{"compound": "(010)-oriented orthorhombic SrTaAl2 surface", "space_group": "Pmc21", "method": "ML-r2SCAN", "surface energy [J/m2]": 0.76}